Throughout this document, values are a machine-learned model's estimates of what the named functional would produce, not calculations or measurements. Some random noise has been added.

Based on ML-HSE06, the neutral binding energy (referenced to the two isolated neutral defects, positive if pairing is favoured) for the Ge_Si substitutional defect paired with interstitial vanadium at nearest-neighbour distance in Si (Fd-3m) is estimated at about 0.6 eV.
Turning to the Al-on-Si substitution paired with substitutional N on the Ge site at nearest-neighbour distance in SiGe, ordered as zinc blende (the real alloy is random) (remark: all defects neutral), the ML-HSE06 defect-pair binding energy amounts to about 2.0 eV.
The neutral-state binding energy that ML-HSE06 assigns to the Re_Si substitutional defect as a nearest neighbour of Na substituting for Si in silicon is about 1.8 eV.
Going by ML-HSE06, the vacancy-dopant cluster binding energy (amount by which the neutral cluster lies below all its isolated neutral parts) for a vacant site bordered by one N and two Bi in substitutional positions in Ge should be 4.99 eV.
